Values estimated by a neural network for known or invented materials (not simulated directly).

ML-r²SCAN+U predicts that a (110)-oriented surface of orthorhombic MgPtO3 (magnesium platinum oxide) (Pna2_1) has a VBM depth below vacuum of 5.92 eV.
ML-r²SCAN+rVV10 gives the (101) surface of SrYScO4 (Pnma) a VBM depth below vacuum of 4.89 eV.
ML-r²SCAN+rVV10 gives the (001) surface of GeS (Cmce) a VBM depth below vacuum of 5.17 eV.
ML-r2SCAN predicts that the orthorhombic sodium metaantimonate(001) surface (Immm) has a VBM depth below vacuum of 6.28 eV.
ML-r2SCAN predicts that the monoclinic GePuO4(100) surface (P2/c) has a VBM depth below vacuum of 6.25 eV.
ML-r2SCAN gives a (11-20)-oriented surface of rhombohedral Li4Zn3Se5 (lithium zinc selenide) (R3m) a VBM depth below vacuum of 5.60 eV.
ML-r²SCAN+rVV10 predicts that the (010) surface of Sc2CdSe4 (Pnma) has a VBM depth below vacuum of 6.03 eV.
ML-r²SCAN+rVV10 gives a (321)-oriented surface of tetragonal SrIn2Se4 (strontium indium selenide) (I422) a VBM depth below vacuum of 5.87 eV.
ML-r²SCAN+rVV10 predicts that the monoclinic Zn3Ge2S7(001) surface (P2_1/m) has a VBM depth below vacuum of 6.46 eV.
ML-r²SCAN+U+rVV10 predicts that the orthorhombic PtNiO3H3(100) surface (P2_12_12_1) has a VBM depth below vacuum of 4.59 eV.
ML-r2SCAN predicts that the triclinic NbLi2KSi2Ge2O12(01-1) surface (P-1) has a VBM depth below vacuum of 6.16 eV.
ML-r2SCAN predicts that the monoclinic TaSeN(110) surface (C2/m) has a VBM depth below vacuum of 6.00 eV.